Machine-learning estimates, not calculations

Formula  Symmetry  System  Theory  Remark  Result
monoclinic HfO2  P21/c  As on Hf's site next to Fe on Hf's site  ML-estimated HSE06 hybrid DFT  -  binding energy (positive if they attract) (between neutral defects) 2.75 eV
zinc-blende GaP  F-43m  Mn on Ga's site next to Se on P's site  surrogate HSE06 hybrid DFT  -  binding energy (positive if they attract) (Mn_Ga(-2) + Se_P(+1) → Mn_Ga–Se_P(-1)) 1.2 eV
α-Al2O3  -  Be(Al)-Be(Al)  ML-predicted HSE06 hybrid DFT  shallow levels aren't counted  transition level above valence band (+1/0) 1 eV
wurtzite AlN  -  S(N)-Ag(Al)  ML-predicted HSE06 hybrid DFT  -  binding energy (positive if they attract) (Ag_Al(0) + S_N(+1) → Ag_Al–S_N(+1)) 0.71 eV